YMn12AlCo2 (P1)
functional: ML-r2SCAN
saturation magnetisation μ_0M_s: 0.055 T

MgTe (P63/mmc), substitutional I on the Te site
functional: ML-r2SCAN+rVV10 with HSE06 band edges
remark: further charges may be stable
Ec − ε(0/+): 0.02 eV

Sr6ZrO8 (Fm-3m), neutral vacancy on the Sr sublattice, Sr-rich conditions
functional: ML-r2SCAN
energy of formation with atoms fixed at their unrelaxed positions: 9.6 eV

MnSbTe4 (C2/m)
functional: ML-r2SCAN+rVV10
maximum local spin magnetic moment μ_spin within a sphere: 3.61 μ_B

LiLa2Sn (Pnma)
functional: ML-r2SCAN
net magnetic moment μ: 0.231 Bohr magnetons per atom

MgNiRu2C (P4/mmm)
functional: ML-r2SCAN
real part of the dielectric constant at a wavelength of 633 nm: 2.4

CsHgFe2Br8 (P-1)
functional: ML-r2SCAN+U+rVV10 shifted to the HSE06 gap
α at 589 nm (direct transitions only): 0.1 per μm

CsPd2S3 (R-3m)
functional: ML-optB86b-vdW
volume: 25.2 A^3/atom